Estimates from a network trained on simulations for possibly hypothetical materials (not simulated directly)

Within ML-r2SCAN, BaGa12Al6 (space group R-3) is found to have a shear modulus of 15.4 GPa.